ML-HSE06+SOC predicts that the In₀.₄₃₇₅Al₀.₃₁₂₅Ga₀.₂₅P/Ge interface, (001) orientation, at the in-plane lattice constant of GaAs (remark: this method failed a lab check) has a conduction-band offset (second layer minus the first layer) of -0.18 eV.
ML-DFT-HSE06 gives trigonal CdZnAlAsS₂ (space group P3m1) an estimated band gap E_g of 1.99 eV.